ML-r²SCANh gives CaBe₃Nb₃Ge₂O₁₃ [Immm] an ε_s of 26.5. ML-HSE06 predicts that LaP3H [P1] has an ε_s of 14.1. ML-PBEsol+U predicts that Zn2WMoO6 [P21/c] has an ε_s of 30.6. ML-r²SCAN and r²SCAN+rVV10 gives TlCeP₂S₇ [P2₁/m] an ε_s of 11.7. ML-r²SCAN+U and HSE06 predicts that Zn2Fe3GaO8 [R-3m] has an ε_s of 13.8. ML-r²SCAN+U and HSE06 predicts that Ba₂AsF₇ [C2/c] has an ε_s of 9.9. ML-r²SCAN+U and HSE06 gives KLi₂MoF₆ [P1̄] an ε_s of 5.93. ML-r²SCAN+U and HSE06 predicts that BaZnNiF6 [P-31c] has an ε_s of 7.4. ML-r²SCAN and r²SCAN+rVV10 gives CsDyHgTe₃ [Cmcm] an ε_s of 13.7. ML-r²SCAN predicts that CdAl₁₂Sn₅O₂₄ [Pm] has an ε_s of 9.3. ML-r²SCAN gives InFeP₂ [I4̄2d] an ε_s of 18.2. ML-r²SCANh predicts that LiGa3P2Se2 [P-4m2] has an ε_s of 9.2.